These calculated values have been blurred a little, so none is exact

4H-SiC, Mg-on-Si substitution and a single Be atom replacing Si side by side by approximate HSE06 => transition level above valence band (0/-1) 0.75 eV
HfO2 (space group Pca21), Cr_int with charge 0, polar orthorhombic, unpaired electrons: 2 by approximate r2SCAN (remark: If the spin changes on the way, to 4 unpaired electrons, the barrier in r2SCAN could be as low as 1.75 eV; If the spin changes on the way, to 4 unpaired electrons, the barrier in HSE06 could be as low as 1.60 eV) => hopping barrier for long-range diffusion (along [0 0 1]) 2.15 eV